Machine-learning estimates, not calculations

Task: estimate the surrogate DFT-HSE06 result for the (Ni_i–Ti_Al) defect complex in corundum (Al2O3) (remark: shallow levels aren't counted).
Answer: charge-state transition level (+/0) referenced to the VBM 4.32 eV

Q: What does estimated DFT-HSE06 give for the (W_Ga–Te_As) defect complex in zinc-blende GaAs (remark: shallow levels aren't counted)?
A: The charge-state transition level (2+/+) referenced to the VBM is 0.63 eV.

Task: estimate the ML-predicted DFT-HSE06 result for the (N_S–Li_Mo) defect complex in 2H-MoS2 (remark: shallow levels aren't counted).
Answer: charge-state transition level (0/-) referenced to the VBM 0.37 eV

Q: What does surrogate DFT-HSE06 give for the (H_i–Sn_Si) defect complex in 3C-SiC (F-43m, No. 216) (remark: shallow levels aren't counted)?
A: The charge-state transition level (+/-) referenced to the VBM is 1.78 eV.

Q: What does ML-predicted DFT-HSE06 give for the (F_i–Re_Ga) defect complex in wurtzite GaN (remark: shallow levels aren't counted)?
A: The charge-state transition level (2+/+) referenced to the VBM is 1.08 eV.

Q: What does ML-DFT-HSE06 give for C on O's site next to Sr on La's site in hexagonal La2O3 (P-3m1) (remark: shallow levels aren't counted)?
A: The charge-state transition level (-/2-) referenced to the VBM is 3.35 eV.

Q: What does surrogate DFT-HSE06 give for the (H_i–Al_Si) defect complex in α-quartz SiO2 (P3_221, No. 154) (remark: shallow levels aren't counted)?
A: The charge-state transition level (+/0) referenced to the VBM is 0.15 eV.

Q: What does surrogate DFT-HSE06 give for B on Sn's site next to S on O's site in alpha-SnO (P4/nmm) (remark: shallow levels aren't counted)?
A: The charge-state transition level (0/-) referenced to the VBM is 0.44 eV.

Q: What does ML-estimated DFT-HSE06 give for the (Ca_Si–Ca_Si) defect complex in sinoite (Si2N2O) (remark: shallow levels aren't counted)?
A: The charge-state transition level (0/-) referenced to the VBM is 2.2 eV.

Task: estimate the ML-estimated DFT-HSE06 result for the (Te_O–N_O) defect complex in ferroelectric orthorhombic HfO2 (remark: shallow levels aren't counted).
Answer: charge-state transition level (-/3-) referenced to the VBM 5.78 eV

Task: estimate the ML-estimated DFT-HSE06 result for Cl on P's site next to F on P's site in zinc-blende GaP (F-43m) (remark: shallow levels aren't counted).
Answer: charge-state transition level (-/2-) referenced to the VBM 2.21 eV

Q: What does ML-estimated DFT-HSE06 give for the (F_i–Zr_O) defect complex in monoclinic ZrO2 (remark: shallow levels aren't counted)?
A: The charge-state transition level (5+/3+) referenced to the VBM is 2.25 eV.

Q: What does ML-DFT-HSE06 give for the (N_i–Ti_Zr) defect complex in ZrHfO4 (Pc, No. 7) (ordered alloy phase) (remark: shallow levels aren't counted)?
A: The charge-state transition level (2-/3-) referenced to the VBM is 5.24 eV.

Q: What does surrogate DFT-HSE06 give for the (Ni_i–La_i) defect complex in rhombohedral AlLaO3 (remark: shallow levels aren't counted)?
A: The charge-state transition level (3+/2+) referenced to the VBM is 4.27 eV.

Q: What does ML-DFT-HSE06 give for the (C_Y–Al_Y) defect complex in cubic Y2O3 (remark: shallow levels aren't counted)?
A: The charge-state transition level (-/3-) referenced to the VBM is 4.69 eV.

Q: What does estimated DFT-HSE06 give for the (C_i–Ca_Si) defect complex in diamond cubic Si (Fd-3m, No. 227) (remark: shallow levels aren't counted)?
A: The charge-state transition level (0/-) referenced to the VBM is 0.86 eV.

Task: estimate the estimated DFT-HSE06 result for the (V_Ge–Pt_Si) defect complex in zinc-blende SiGe (F-43m, No. 216) (ordered alloy phase) (remark: shallow levels aren't counted).
Answer: charge-state transition level (-/2-) referenced to the VBM 0.74 eV

Q: What does ML-predicted DFT-HSE06 give for the (Mo_Sn–F_O) defect complex in rutile SnO2 (remark: shallow levels aren't counted)?
A: The charge-state transition level (2+/+) referenced to the VBM is 2.13 eV.

Q: What does ML-estimated DFT-HSE06 give for the (C_i–C_Ge) defect complex in alpha-quartz GeO2 (remark: shallow levels aren't counted)?
A: The charge-state transition level (2+/+) referenced to the VBM is 3.16 eV.

Task: estimate the estimated DFT-HSE06 result for the (Ni_i–Be_i) defect complex in monoclinic Ga2O3 (remark: shallow levels aren't counted).
Answer: charge-state transition level (4+/3+) referenced to the VBM 1.98 eV

Q: What does ML-predicted DFT-HSE06 give for the (C_Se–Al_W) defect complex in 2H-WSe2 (remark: shallow levels aren't counted)?
A: The charge-state transition level (-/2-) referenced to the VBM is 0.75 eV.

Task: estimate the estimated DFT-HSE06 result for Al on C's site next to Bi on C's site in C (Fd-3m) (remark: shallow levels aren't counted).
Answer: charge-state transition level (0/-) referenced to the VBM 4.47 eV

Task: estimate the estimated DFT-HSE06 result for the (C_Si–C_Si) defect complex in beta-Si3N4 (P6_3/m, No. 176) (remark: shallow levels aren't counted).
Answer: charge-state transition level (-/2-) referenced to the VBM 3.8 eV

Q: What does estimated DFT-HSE06 give for the (Zn_i–Ni_i) defect complex in wurtzite ZnO (remark: shallow levels aren't counted)?
A: The charge-state transition level (4+/3+) referenced to the VBM is 0.21 eV.